compound; symmetry; functional; onset of direct absorption at 1 per μm [eV]
uranyl selenite (UO2(SeO3)); P2_1/m; ML-r2SCAN+rVV10 shifted to the HSE06 gap; 4.18